These calculated values have been blurred a little, so none is exact

compound, case, method, binding energy (positive if they attract) (Ca_Hf(-1) + Cu_i(+2) → Ca_Hf–Cu_i(+1)) [eV]
monoclinic HfO2, Ca_Hf substitution next to a Cu atom at an interstitial site, approximate HSE06, 1.57